Cs2Au2Y (100) surface in Immm, orthorhombic
functional: ML-r2SCAN+rVV10
γ_surf: 0.3 J m⁻²